Output of a DFT surrogate (not first-principles results).

When AgYBaTe$_2$S (space group No. 1) is calculated with ML-r2SCAN+rVV10, the predicted bandgap volume deformation potential α$_V$ is 2.55 eV.
We ran ML-r2SCAN on CaY4Pb7O12F4 (space group C2/m) and found that its predicted bandgap volume deformation potential α$_V$ is 2.91 eV.